Q: What does ML-r²SCAN give for TaSmBa₂O₆ (space group P2₁/c)?
A: The mean electron effective mass is 0.7 electron masses.

Task: estimate the ML-r2SCAN+U result for Be₂VP₂O₈ (space group P2₁/c).
Answer: mean electron effective mass 0.9 electron masses

Task: estimate the ML-r²SCAN result for Sn₃ZrO₈ (space group Pmn2₁).
Answer: mean electron effective mass 0.3 electron masses

Task: estimate the ML-r2SCAN+rVV10 result for Na2GeO3 (space group Cmc21).
Answer: mean electron effective mass 0.4 electron masses